Rough figures, taken from calculations and perturbed at random

BeO, interstitial Pd atoms [+2], wurtzite | approximate r2SCAN | kinetic barrier to long-range diffusion (in all three dimensions): 0.98 eV
4H-SiC, 1NN complex of a single Cl atom replacing C with interstitial O | approximate HSE06 | defect-pair binding energy for Cl_C(+3) + O_i(0) → Cl_C–O_i(+3): 0.25 eV
alpha-Al2O3 (R-3c), C substituting for O paired with Zr at an Al site | approximate HSE06 | pair binding energy (C_O(-1) + Zr_Al(+1) → C_O–Zr_Al(0)): 1.66 eV
monoclinic ZrO2 (P21/c), Ga_Zr-Sc_Zr complex | approximate HSE06 | association energy for Ga_Zr(-1) + Sc_Zr(-1) → Ga_Zr–Sc_Zr(-2): 0.28 eV
β-Si3N4, Zr in interstitial configuration, q = +2, unpaired electrons: 2 | approximate HSE06 | kinetic barrier to long-range diffusion (along [0 0 1]): 1.03 eV
monoclinic HfO2, N replacing an O atom next to interstitial F | approximate HSE06 (remark: N_O–F_i(+4) can rearrange into a lower defect; the host may rearrange around N_O–F_i(+4); N_O–F_i(+3) can rearrange into a lower defect; the host may rearrange around N_O–F_i(+3); N_O–F_i can rearrange into a lower defect) | charge transition level (+4/+3) below the conduction band minimum: 4.89 eV
bixbyite Sc2O3, nearest-neighbour configuration of the Sc monovacancy and Si substituting for Sc | approximate HSE06 (remark: the host may rearrange around Si_Sc–v_Sc(+3); the host may rearrange around v_Sc(+2); a lower state of v_Sc(+2) may be missing) | binding energy with the Fermi level at the host's own trapped hole's level: 0.64 eV
hexagonal GaN, Fe in place of one Ga atom paired with P substituting for N | approximate HSE06 | pair binding energy for a Fermi level at the conduction band's bottom: 0.01 eV
In2O3 (Ia-3), Ca atom at an interstitial site with charge +2, bixbyite | approximate r2SCAN | activation energy for migration (in all three dimensions): 1.69 eV
rutile SnO2 (P42/mnm), Ga_Sn-Sb_Sn pair | approximate HSE06 | neutral binding energy: 2.73 eV
cubic BN, Be on B's site next to a vacancy of B | approximate HSE06 (remark: Be_B–v_B can rearrange into a lower defect) | fixed-charge binding energy for Be_B(-1) + v_B(+1) → Be_B–v_B(0): 0.61 eV
wurtzite AlN, Ti substituting for Al beside Li replacing an Al atom | approximate HSE06 | transition level above valence band (-1/-2): 4.8 eV
crystalline InGaZnO4, with Ga and Zn ordered in rows, interstitial N atoms in charge state +3 | approximate HSE06 | long-range migration barrier (along [0 1 0]): 1.23 eV
zinc-blende GaAs, 1NN complex of O on the As sublattice with the Cu-on-Ga substitution | approximate HSE06 | 0/-1 thermodynamic level (from VBM): 0.17 eV
zinc-blende InP, Sn on the In site paired with a missing In atom | approximate HSE06 (remark: Sn_In–v_In can rearrange into a lower defect; v_In can rearrange into a lower defect) | energy lowering upon pairing, Sn_In(+1) + v_In(-3) → Sn_In–v_In(-2): 0.68 eV
β-Ga2O3, substitutional chlorine on the oxygen sublattice next to a nitrogen atom occupying an oxygen site | approximate HSE06 | E(+2/+1) − E_VBM: 1.5 eV
wurtzite ZnO, H atom at an interstitial site beside Si on the Zn site | approximate HSE06 | binding energy (positive if they attract) (Si_Zn(+2) + H_i(+1) → Si_Zn–H_i(+3)): -0.7 eV
rhombohedral LaAlO3 (R-3c), complex of Mg substituting for Al and a vacancy on the La site | approximate HSE06 | -3/-4 thermodynamic level (from VBM): 0.73 eV
2H-MoS2 (P63/mmc), first-neighbour pair formed by a vacancy left by a missing S atom and Se occupying one S site | approximate HSE06 (remark: Se_S–v_S(-1) has its parts in two layers) | 0/-1 charge-state transition energy above the VBM: 0.83 eV
diamond cubic Si (Fd-3m), P on the Si sublattice and a single S atom replacing Si on neighbouring sites | approximate HSE06 | E(+1/0) − E_VBM: 0.35 eV
α-quartz SiO2, Si vacancy beside a Ge_Si substitution | approximate HSE06 (remark: Ge_Si–v_Si(-2) can rearrange into a lower defect; Ge_Si–v_Si(-2) may not be converged; Ge_Si–v_Si can rearrange into a lower defect; the host may rearrange around v_Si(-2)) | pair binding energy at total charge -2: 0.9 eV
zinc-blende GaP (F-43m), Te replacing a P atom | approximate HSE06 (remark: the host may rearrange around Te_P(-1); at or just beyond a band edge in HSE06) | transition level above valence band (+1/-1): 2.8 eV
hexagonal La2O3 (P-3m1), nearest-neighbor pair of Si at a La site and substitutional Al on the La sublattice | approximate HSE06 | binding energy with the Fermi level at mid-gap: -0.16 eV
rutile GeO2, S on O moving with a neighbouring V_O, q = +2 | approximate HSE06 | kinetic barrier to long-range diffusion (within the (0 0 1) plane): 2.81 eV